Rough figures, taken from calculations and perturbed at random

BeO in P63mc, Au in interstitial configuration, q = -1, wurtzite by approximate r2SCAN (remark: In r2SCAN a form with the displaced host atom further from the guest, or the host further rearranged, lies up to 0.3 eV below the lowest compact form) → migration barrier (within the (0 0 1) plane) 0.98 eV
HfZrO4 in Pc, single F atom replacing O in the first coordination shell of Al at a site normally held by Zr, an ordered alloy by approximate HSE06 (remark: the host may rearrange around Al_Zr(+1)) → binding energy evaluated at the host's own trapped hole's level -0.02 eV
diamond cubic Si, 1NN complex of Sn substituting for Si with the Cr_i defect by approximate HSE06 → association energy for Sn_Si(0) + Cr_i(+1) → Sn_Si–Cr_i(+1) -0.02 eV
rutile GeO2 in P42/mnm, V_O-H_i pair by approximate HSE06 (remark: the atom fills the vacancy; at or just beyond a band edge in HSE06) → ε(+1/-1) referenced to the valence band edge 3.58 eV